Machine-learning estimates, not calculations

Compound  Method  Remark  Work of separation [J/m^2]
monoclinic lanthanum disilicate (001) with a rhombohedral nickel subsulfide (10-11) overlayer  surrogate r²SCAN+rVV10  this method failed a lab check: work of separation  0.74
aluminum(111) on zirconium silicate (100)  surrogate r²SCAN+rVV10  this method failed a lab check: a work of adhesion's change between two substrates  0.88
tetragonal tungsten disilicide (110) with a cubic niobium carbide (100) overlayer  surrogate r²SCAN+rVV10  -  2.69
hexagonal potassium phosphide (10-10) with a cubic BaNbO3(111) overlayer  surrogate r²SCAN+rVV10  this method failed a lab check: work of separation  1.17
P21/m ZrS3(001) on I41/amd ThSiO4(110)  surrogate r²SCAN+rVV10  -  0.27
Cmcm Hf3AlN(010) on F-43m SiGe(110)  surrogate r²SCAN+rVV10  this method failed a lab check: work of separation  3.71
orthorhombic molybdenum trioxide (100) with a fcc gold(111) overlayer  surrogate r²SCAN+rVV10  this method failed a lab check: work of separation  0.35
CrB-type tantalum monoboride (111) with a B2 TiTc(100) overlayer  surrogate r²SCAN+rVV10  -  5.6
cobalt aluminide (110) on Li-ended lithium aluminate (101)  surrogate r²SCAN+rVV10  this method failed a lab check: a work of adhesion's change between two substrates  0.87
trigonal lanthanum oxide (0001) with a CsCl-type TmTl(111) overlayer  surrogate r²SCAN+rVV10  this method failed a lab check: work of separation  1.44
hexagonal holmium(10-10) with a cubic LaRu2(100) overlayer  surrogate r²SCAN+rVV10  -  3.53
R3m NiS(11-20) on Fd-3m LaNi2(110)  surrogate r²SCAN+rVV10  -  3.22
hexagonal Zr5Al3C(10-11) with a fcc gold(100) overlayer  surrogate r²SCAN+rVV10  -  3.5
cubic zinc selenide (111)A with an α-Ti3SiC2(0001) overlayer  surrogate r²SCAN+rVV10  this method failed a lab check: work of separation  2.65
orthorhombic GeAsSe(001) with a Chevrel-phase Mo3Te4(10-11) overlayer  surrogate r²SCAN+rVV10  this method failed a lab check: work of separation  0.34
tetragonal strontium peroxide (001) with a hexagonal vanadium phosphide (10-10) overlayer  surrogate r²SCAN+rVV10  this method failed a lab check: work of separation  0.72
orthorhombic barium iodide (100) with a hexagonal technetium(10-11) overlayer  surrogate r²SCAN+rVV10  this method failed a lab check: work of separation  1.03
Pm-3m YZn(111) on Fd-3m TiW(111) [bcc (111)]  surrogate r²SCAN+rVV10  -  3.43
hexagonal beryllium(0001) with a tetragonal pentatungsten trisilicide (110) overlayer  surrogate r²SCAN+rVV10  -  3.99
α-ThSiO4(110) with a monoclinic HgCdO2(100) overlayer  surrogate r²SCAN+rVV10  -  0.98
hexagonal lanthanum(0001) with a cubic SrMg(111) overlayer  surrogate r²SCAN+rVV10  -  1.45
hexagonal zinc sulfide (0001)A with a hexagonal technetium(0001) overlayer  surrogate r²SCAN+rVV10  this method failed a lab check: work of separation  1.94
tetragonal platinum(II) sulfide (110) with a δ-ZnCl2(010) overlayer  surrogate r²SCAN+rVV10  -  0.65
orthorhombic lead chloride (100) with a cubic cadmium telluride (110) overlayer  surrogate r²SCAN+rVV10  -  0.25
Pm-3m ScPt3(111) on P4/mmm PdHg(110)  surrogate r²SCAN+rVV10  -  2.74
hexagonal niobium diboride (0001) with a hexagonal magnesium(0001) overlayer  surrogate r²SCAN+rVV10  -  3.41
A15 Nb3Au(111) with an AlB2-type ThNi2(10-10) overlayer  surrogate r²SCAN+rVV10  -  4.88
tetragonal MnPd(001) with a η′-Cu6Sn5(110) overlayer  surrogate r²SCAN+rVV10  -  2.78
Im-3m Na(110) on C2/c Al2Ge2O7(110)  surrogate r²SCAN+rVV10  this method failed a lab check: work of separation  2.13
β-Mo2N(001) with a fcc rhodium(100) overlayer  surrogate r²SCAN+rVV10  -  4.31
trigonal BaMg2As2(0001) with a hexagonal Zr5Ge3(0001) overlayer  surrogate r²SCAN+rVV10  this method failed a lab check: work of separation  2.28
cubic V3Sb(100) with a delafossite PtCoO2(11-20) overlayer  surrogate r²SCAN+rVV10  -  4.18